Estimates, from a fitted model

Columns: ML-estimated resistivity [μΩ cm]; ML-estimated melting temperature [K]; ML-estimated shear modulus G [GPa]; ML-estimated thermal conductivity [W/(cm K)]; ML-estimated Young's modulus [GPa]
Ge2 Nd1 Pt2, 60 1800 34.0 0.144 95
Al13 K1, 15.8 910 29.5 0.51 77
Ba1 Co2 Ga9, 26.1 1000 45.3 0.300 114
Er1 Fe2 Ni2, 41.6 1400 47.8 0.218 129
CoP2Ti4, 97 2000 98 0.092 251
C14 Tb4 Y5, 87 2200 68 0.111 168
Ga1 Si1 V1, 75 1500 88 0.067 216
Nb0.3Ta0.7Te, 190 1800 28.4 0.0329 73
orthorhombic Pd2 Si6 Zr3 (Pnma, No. 62), 79 1800 91 0.141 232
Au2Pb0.98Al0.02, 41.1 860 20.2 0.179 59
CrPd0.97Pt0.03O2 (R-3m), 8.4 1900 75 0.95 191
Cu1 Pr1 Tl1, 89 1100 28.6 0.094 77
Ir2 Si1 Sm2, 95 1900 46.5 0.096 127
Dy3Sc2Pt2, 114 1600 24.3 0.0267 67
Al1 Pt3 Tb1, 46.0 1900 70 0.178 186
Mn1 Sn1, 130 1100 42.3 0.085 107